Compound, Symmetry, System, Theory, Remark, Result
hexagonal Au12Ga12K3Cs2, P6_3/mmc, -, ML-PBEsol with spin–orbit coupling, -, ρ(300 K) 54 uOhm cm
rhombohedral Sn2Rb3BrF6, R-3c, -, ML-r2SCAN meta-GGA, -, effective mass of holes 2.6 m0
orthorhombic H13C11BrO, Pnma, -, ML-HSE06 hybrid DFT, -, predicted band-gap energy 4.6 eV
bilayer CrGeSe3, -, -, ML-r²SCAN+rVV10, this method failed a lab check, work of separation W_sep 0.29 J m-2
orthorhombic InZn3Mn, Immm, -, ML-r2SCAN meta-GGA, -, bulk modulus B 74 GPa
Sr8Co8O23, I4/mmm, (103) surface, ML-RPBE, -, COOH adsorption energy (RPBE) -1.0 eV
"Al0.1875Ga0.8125As0.25P0.75/Hg0.5Zn0.5S0.3125Se0.6875, strained to InP (001)", -, -, ML-HSE06 with spin–orbit coupling, this method failed a lab check, valence-band offset (Al0.1875Ga0.8125As0.25P0.75 minus Hg0.5Zn0.5S0.3125Se0.6875) 0.5 eV
LiAlP2S6 bilayer, -, -, ML-r²SCAN+rVV10, this method failed a lab check, work of separation W_sep 0.23 J m-2
"non-crystalline AlSiON (24.9 at.% Al, 14.6 at.% Si, 48.4 at.% O and 12.1 at.% N)", -, -, ML-r²SCAN with HSE06's shift, a learned potential made the glass; this method failed a lab check, predicted Tauc gap 5.4 eV
"In0.5625Ga0.4375As0.5P0.5/In0.4375Al0.375Ga0.1875P, strained to In0.125Al0.875As (001)", -, -, ML-HSE06 with spin–orbit coupling, this method failed a lab check, valence-band offset (In0.5625Ga0.4375As0.5P0.5 minus In0.4375Al0.375Ga0.1875P) 0.5 eV
Sr2Ag2SeSF2, P4mm, -, ML-r2SCAN meta-GGA, -, me* 0.3 m0
Ca3SeS2, P-3m1, Se vacancy, ML-HSE06 hybrid DFT, further charges may be stable, (+1/0) defect level above the top of the valence band 2.6 eV
rhombohedral PbTl3Rb3O8, R-3m, -, ML-r2SCAN meta-GGA, -, me* 0.3 m0
"LaSc0.5Al0.5O3/Sr0.5Pb0.5Sn0.75Ti0.25O3, strained to KTaO3 (001)", -, -, an ML model of a dielectric-dependent hybrid with spin–orbit coupling, this method failed a lab check, valence-band offset (LaAl0.5Sc0.5O3 minus Sr0.5Pb0.5Sn0.75Ti0.25O3) -0.7 eV
"non-crystalline S-Te-Ti-As (25 at.% Te, 20 at.% Ti and 9 at.% As, balance S)", -, -, ML-r²SCAN+rVV10, a learned potential made the glass, mass density ρm 4.0 g/cc
monoclinic Ac2C2N, C2/m, -, ML-r²SCAN+rVV10, -, ΔEf -0.7 eV per atom
1L-MoSSe (Se side down) supported on TaC (100), -, -, ML-r²SCAN+rVV10, -, unrelaxed W_sep 0.6 J m-2
monoclinic SrMg2Te3, Cc, -, ML-r2SCAN meta-GGA, -, "average LTC at 300 K excluding isotope scattering, from r2SCAN Boltzmann transport calculations 1.1 W/mK"
monoclinic C15H13N3O4 (1 0 2), P2_1, -, ML-r²SCAN+rVV10, -, ionization energy 5.5 eV
rhombohedral CrAg7F12, R-3, -, ML-r²SCAN+U, -, predicted band-gap energy 0.0 eV
V3Nb2Ga3, Imm2, -, ML-r2SCAN meta-GGA, -, predicted band-gap energy 0.0 eV
monoclinic Y3CaPo4At3, Pm, temperature: 300, ML-r²SCAN+rVV10, -, "average LTC at 300 K excluding isotope scattering, from r2SCAN Boltzmann transport calculations 0.9 W/mK"
trigonal V2Zn3Ge4 (0001), P-3m1, -, an ML model of the study of adsorption in HSE06+D4 (starting from r²SCAN's structures), -, ΔE_ads of Cl (HSE06-D4) -0.8 eV
"FeW gate on ZrO2, with 4.5 interfacial O atoms per nm²", -, -, ML-r2SCAN meta-GGA, a learned potential made the glass, rigid work of separation 3.1 J m-2